Neither calculated nor measured, every value below is a machine-learned model's estimate of what the named method would find. Some random noise has been added.

For wurtzite AlN with Li at an interstitial site sitting right next to an interstitial Ru atom, the neutral complex binding energy expected from ML-estimated HSE06 is 1.67 eV.
Here the separation energy per unit area (after relaxation, impurity kept on the side that minimizes the energy) for Ag(111) in contact with VN(001) (rock salt structure) across an interface containing S at an areal density of 6.0 nm^-2 (remark: this method has passed no lab check, and failed one on pairs that react) is given by ML-estimated r2SCAN+rVV10 as about 1.3 J/m2.
We consider the first-neighbour pair formed by the Bi_Y substitutional defect and a single Au interstitial in Y2O3 (Ia-3), for which the ML-estimated HSE06 pairing energy (isolated neutral defects minus neutral pair, positive if bound) is 3.9 eV.
We report the ML-estimated r2SCAN+rVV10 relaxed film-substrate work of separation for Au(111) on A-type sesquioxide-type La2O3(0001) with N at a coverage of 2/3 ML trapped beneath the film (remark: this method failed a lab check: a work of adhesion's change between two substrates) as about 0.4 J/m2.
The value we adopt for the ML-estimated r2SCAN+rVV10 work of separation after relaxation of the Ni(111)/delafossite-type PtCoO2(01-12) interface after the addition of a sheet density of 1.3e15 C atoms per cm² (remark: this method has passed no lab check, and failed one on pairs that react) is 1.50 J/m2.
Applied to F substituting for Si with Nb on the Si sublattice as its nearest neighbour in Si, ML-estimated HSE06 gives the binding energy (drop in energy from two distant neutral defects to one neutral pair) as about 2.45 eV.
[ML-estimated HSE06] The complex binding energy (sum of the two neutral formation energies minus that of the neutral pair) for B occupying one In site with substitutional Nb on the Ga site as its nearest neighbour in InGaAs2 (P-4m2) is 0.31 eV.
For reference, the ML-estimated r2SCAN best-site segregation energy (interface minus semiconductor interior) for Be at a site normally held by Si placed at the amorphous Y2O3-on-SiGe(001) interface (remark: an idealized interface; a learned potential made the glass) is -1.2 eV.
For the TiAl (L10)/Si(001) heterointerface hosting interstitial Al (remark: an idealized interface), ML-estimated r2SCAN gives the bulk-to-interface segregation energy as about -2.2 eV.
At the ML-estimated r2SCAN level, the relaxed work of adhesion for a film of Ag(001) on wurtzite-type ZnO(10-10) with Cl at a coverage of 0.17 ML at the interface (remark: not checked against measurements) is about 0.6 J/m2.
Note that the ML-estimated r2SCAN+rVV10 work of separation (relaxed, with the impurity staying on whichever surface gives the lower energy) for the Rh(111)/Pt-ended PtCoO2(0001) (delafossite structure) boundary decorated with 6.3 atoms/nm² of C (remark: this method has passed no lab check, and failed one on pairs that react) is 5.0 J/m².
We consider the Cl_i defect at the interface between LaPb3 and Ge(001) (remark: an idealized interface), for which the ML-estimated r2SCAN best-site segregation energy is about -4.38 eV.
The table lists the ML-estimated r2SCAN segregation energy per dopant atom for an interface between Sb and SiGe(001) containing a single Ta interstitial (remark: an idealized interface) as -1.3 eV.
For a system consisting of the nearest-neighbour pair of the Au interstitial and Li occupying one Sn site in litharge-type SnO, the ML-estimated HSE06 neutral-state binding energy is 0.6 eV.
